Estimates, from a fitted model

Columns: ML-estimated electronic permittivity; ML-estimated Debye characteristic temperature [K]; ML-estimated bulk modulus [GPa]; ML-estimated formation enthalpy [eV/atom]
Sr3NbBi3I6O25: 4.67, 261, 51, -1.28
Ba3B2P4: 6.5, 245, 36.4, -0.89
Cu2ZnSnS0.64Se3.36: 8.7, 254, 63, -0.49
S2O7: 2.39, 221, 9.2, -1.03
neodymium copper palladium oxide (Nd2CuPdO6): 6.7, 371, 156, -2.26
scandium bismuth fluoride (Sc2BiF9): 2.57, 349, 60, -3.55
dysprosium tantalum niobium oxide (DyTa0.95Nb0.05O4): 4.41, 412, 174, -3.55
Al4Fe7As3O24: 3.70, 543, 141, -2.09
P4O4 (Pmna): 3.26, 299, 13.4, -1.59
YGaSBr2O5: 2.94, 256, 32.7, -2.19
sodium chromium bismuth oxide (Na2Cr5Bi3O13): 5.7, 437, 135, -1.96
Co7SiO12: 7.2, 581, 212, -1.53
ZrSi3I12: 5.0, 110, 9.9, -0.60
potassium silver telluride (K3Ag20Te13): 10.0, 137, 39.9, -0.29
Mn2SiTe0.08S3.92: 6.1, 327, 57, -0.96
Cs3NdNi2Br10: 3.34, 137, 16.9, -1.64
lithium sulfide (LiS): 4.20, 401, 31.8, -1.14
sodium nickel phosphide (Na2NiP2): 8.9, 316, 38.1, -0.52
magnesium iron oxide (Mg0.97Fe0.03O): 2.99, 915, 166, -3.06
silver sodium iodide (Ag0.9Na0.1I): 4.97, 113, 24.2, -0.42
GaAs0.42P0.58: 9.7, 391, 81, -0.47
Ti3SO9: 4.16, 516, 97, -2.71
barium magnesium zinc oxide (Ba2Mg2Zn12O22): 3.66, 402, 115, -1.78
gallium iron copper oxide (Ga2Fe0.4Cu0.6O4): 4.24, 514, 186, -1.94